1. Mg3BAs3 [P63/m]: ML-DFT-r2SCAN Debye temperature 346 K
2. HfRhPdZr [F-43m, cubic]: ML-DFT-r2SCAN Debye temperature 192 K
3. La14Si19 [R-3c]: ML-DFT-r2SCAN Debye temperature 344 K
4. La7GaMoIr5 [P63mc]: ML-DFT-r2SCAN Debye temperature 182 K
5. Ba4Al4Zn3InAs4 [P1, triclinic]: ML-DFT-r2SCAN Debye temperature 256 K
6. La3Al3Cu5Pd3Ru [Immm, orthorhombic]: ML-DFT-r2SCAN Debye temperature 271 K
7. TiMnSn [Pnma, orthorhombic]: ML-DFT-r2SCAN Debye temperature 319 K
8. Ca2AlCu [P21/m, monoclinic]: ML-DFT-r2SCAN Debye temperature 275 K
9. Cd2Bi2O2Te3 [C2/m, monoclinic]: ML-r2SCAN+rVV10 Debye temperature 171 K
10. CrPt2 [I4/mmm]: ML-DFT-r2SCAN Debye temperature 345 K
11. ZrNbCr [Imma]: ML-DFT-r2SCAN Debye temperature 299 K
12. AsH4Be2(BO3)F2 [R3]: ML-r2SCAN+rVV10 Debye temperature 454 K
13. Rb2Na7Li7Pb3O14 [P2/c, monoclinic]: ML-DFT-r2SCAN Debye temperature 384 K
14. Ta15Ti10Al3Te6P6 [R3m, rhombohedral]: ML-DFT-r2SCAN Debye temperature 341 K
15. Hf3Ir3PtGe2 [P-62m, hexagonal]: ML-DFT-r2SCAN Debye temperature 322 K
16. Na4MgSi2Se6 [C2, monoclinic]: ML-DFT-r2SCAN Debye temperature 282 K
17. Li2Tm3Ni3 [Cmcm]: ML-DFT-r2SCAN Debye temperature 212 K
18. YNiAl [Cmcm, orthorhombic]: ML-DFT-r2SCAN Debye temperature 363 K
19. Sr2Rh3AuCo4 [P-4m2, tetragonal]: ML-DFT-r2SCAN Debye temperature 270 K
20. Cu2AsPO7 [Cm]: ML-DFT-r2SCAN Debye temperature 460 K
21. ScHf2P10 [Cmcm, orthorhombic]: ML-DFT-r2SCAN Debye temperature 431 K
22. Sr9Y15Zn3Si2Ni6 [P-6m2, hexagonal]: ML-DFT-r2SCAN Debye temperature 217 K
23. ScCaIn2 [Cmcm, orthorhombic]: ML-DFT-r2SCAN Debye temperature 267 K
24. Ti8Ni3Pd [P4/mmm, tetragonal]: ML-DFT-r2SCAN Debye temperature 432 K